Predictions of a model fitted to DFT for real and hypothetical materials (not simulated directly)

orthorhombic Li₃Cu₂Be₈La₃O₁₆ (space group Imm2), (112) surface plane
functional: ML-DFT-r2SCAN
ionization energy: 4.79 eV

monoclinic LiLu₂AgO₄ (space group P2/m), (100) surface plane
functional: ML-r2SCAN+U+rVV10
ionization energy: 5.02 eV